Properties predicted by machine learning for possibly hypothetical materials (not calculations):

Compound  Theory  Remark  Result
In0.9375Ga0.0625As0.9375P0.0625/In0.875Al0.125As0.0625P0.9375 heterojunction (substrate: InP(001))  ML-HSE06 + spin-orbit coupling  this method failed a lab check  ΔEc (In0.875Al0.125As0.0625P0.9375 relative to In0.9375Ga0.0625As0.9375P0.0625) 0.58 eV
InGaN (In content 18.75%)/Mg0.125Cd0.125Zn0.75O heterojunction (substrate: Mg0.125Zn0.875O(0001))  ML-HSE06 + spin-orbit coupling  this method failed a lab check  ΔEc (Mg0.125Cd0.125Zn0.75O relative to In0.1875Ga0.8125N) 0.01 eV